Neural-network predictions for materials that may not exist:

Calculations on SrCaTe4 in P4/nbm with ML-r²SCAN+rVV10 (remark: without LO-TO splitting) yield a highest Γ-point phonon frequency of 205 1/cm. Calculations on non-crystalline Se$_{0.59}$Sn$_{0.41}$ with ML-r2SCAN (remark: a learned potential made the glass) yield a static dielectric constant ε$_0$ of 28.5.